Rough figures, taken from calculations and perturbed at random

At the approximate r2SCAN level, the +2 state of S_O + V_O complex in HfSiO4 (zircon-type) shows a diffusion barrier (in all three dimensions) of 2.87 eV.
According to approximate HSE06, tantalum substituting for zirconium beside silicon on the zirconium site in monoclinic ZrO2 has a location of ε(+2/+1) above the valence band edge of 1.38 eV.